Estimated by a model fitted to DFT

monoclinic HfO2 (space group P21/c), Al on Hf's site next to B on Hf's site
functional: estimated HSE06
complex binding energy (energy released on pairing) for (Al_Hf-B_Hf)′′ from Al_Hf′ + B_Hf′: 0.32 eV

zinc-blende GaAs (space group F-43m), vacancy of Ga next to interstitial F
functional: estimated HSE06
complex binding energy (energy released on pairing) for (V_Ga-Fᵢ)× from V_Ga′ + Fᵢ•: 1.53 eV

diamond cubic Si (space group Fd-3m), interstitial Na next to interstitial Si
functional: ML-estimated HSE06
remark: shallow levels aren't counted
charge-state transition level (3+/+) referenced to the VBM: 0.16 eV

4H-SiC (space group P63mc), C on Si's site next to Nb on C's site
functional: estimated HSE06
remark: shallow levels aren't counted
charge-state transition level (+/0) referenced to the VBM: 2.16 eV